Surrogate-model predictions

According to ML-r2SCAN+rVV10, the interface between V(110) and matlockite-structured BiOCl(001) (remark: this method failed a lab check: a work of adhesion's change between two substrates) has a work of separation of 1.59 J/m². At the ML-r2SCAN+rVV10 level, a tetragonal BaS3(100)/orthorhombic KAuO2(011) junction shows a work of separation of 0.8 J/m². According to ML-r2SCAN+rVV10, an orthorhombic Pd3S(110)/trigonal Sm2O2S(01-11) junction (remark: this method failed a lab check: work of separation) has a work of separation of 1.23 J/m². According to ML-r2SCAN+rVV10, an orthorhombic Mg2SiO4(101)/tetragonal MgGeAs2(100) junction has a work of separation of 1.47 J/m². According to ML-r2SCAN+rVV10, a tetragonal ZrAl3(001)/hexagonal WN(10-10) junction has a work of separation of 2.85 J/m². According to ML-r2SCAN+rVV10, an orthorhombic KAuO2(010)/hexagonal InN(11-20) junction has a work of separation of 0.44 J/m². According to ML-r2SCAN+rVV10, Cmcm NiB(010) on P63/m LaBr3(10-10) (remark: this method failed a lab check: work of separation) has a work of separation of 0.36 J/m². According to ML-r2SCAN+rVV10, the interface between Zr(0001) and C(001) (diamond type) (remark: this method failed its lab check) has a work of separation of 4.46 J/m².